ML-r2SCAN and r2SCAN+rVV10 predicts that Sr2HgAs2 (No. 36) has an ε(0) of 19.3.
ML-r2SCAN+U, with HSE06's ε∞ predicts that Tl3V2PbF12 (P2/c) has an ε(0) of 17.7.
ML-r2SCAN gives Na3Pa2NpN6 (C2/m) an ε(0) of 24.3.
ML-r2SCAN and HSE06 predicts that KVO3·H2O (No. 62) has an ε(0) of 6.7.
ML-r2SCAN predicts that Ba2CaWO6 (No. 225) has an ε(0) of 28.3.
ML-r2SCAN and HSE06 gives BaCrSeO6 (C2) an ε(0) of 13.3.
ML-r2SCAN and r2SCAN+rVV10 gives SrUHfS6 (No. 163) an ε(0) of 16.2.
ML-r2SCAN gives CaInAsO (No. 186) an ε(0) of 15.3.
ML-r2SCAN, with HSE06's ε∞ predicts that Mg3ZnCd2O6 (P4/nmm) has an ε(0) of 16.9.
ML-r2SCAN predicts that C8H16N2O8S2 (No. 2) has an ε(0) of 4.27.
ML-r2SCAN gives BaCa5S6 (C2/m) an ε(0) of 12.2.
ML-r2SCAN predicts that Li2Cr2O7·2H2O (No. 9) has an ε(0) of 6.8.
ML-r2SCAN+U and HSE06 predicts that CaTm2Al2Bi2Te2O16 (No. 1) has an ε(0) of 23.5.
ML-r2SCAN+rVV10 and HSE06 predicts that P4H10Cl2FeN2 (No. 15) has an ε(0) of 5.13.
ML-r2SCAN gives KGe2(AsO4)3 (R-3) an ε(0) of 8.2.
ML-r2SCAN gives LuNbNi2Sn2 (No. 160) an ε(0) of 26.9.
ML-r2SCAN predicts that Sr4In6O12Se (No. 217) has an ε(0) of 9.4.
ML-HSEsol predicts that AgAuICl (No. 9) has an ε(0) of 5.88.
ML-r2SCAN gives Li3AuO3 (P42/mnm) an ε(0) of 9.3.
ML-r2SCAN and r2SCAN+rVV10 predicts that CuMg2GaSe4 (I-42m) has an ε(0) of 8.3.
ML-r2SCAN gives Ba4SrO5 (No. 73) an ε(0) of 46.2.
ML-r2SCAN+rVV10 predicts that MoPb2O7 (No. 31) has an ε(0) of 22.3.
ML-r2SCAN and r2SCAN+rVV10 gives KLaGeS4 (P21) an ε(0) of 10.2.
ML-r2SCAN and r2SCAN+rVV10 gives chalcopyrite MgGeSb2 an ε(0) of 14.5.
ML-r2SCAN predicts that CaP2O4 (No. 10) has an ε(0) of 6.55.
ML-r2SCANh predicts that HgGa2Se2 (No. 187) has an ε(0) of 9.3.
ML-r2SCAN and r2SCAN+rVV10 gives C4H6FP3Co (No. 122) an ε(0) of 4.84.
ML-r2SCAN+U and HSE06 predicts that Sr2La2O5 (No. 166) has an ε(0) of 21.9.
ML-r2SCAN predicts that FrV2SbO8 (P-3) has an ε(0) of 7.7.
ML-r2SCAN and r2SCAN+rVV10 predicts that Ag2HgSiTe2S2 (No. 5) has an ε(0) of 15.0.
ML-HSE06 predicts that GaAgO2 (No. 166) has an ε(0) of 10.2.
ML-r2SCAN+U and HSE06 gives CaNdAlO4 (I4mm) an ε(0) of 20.6.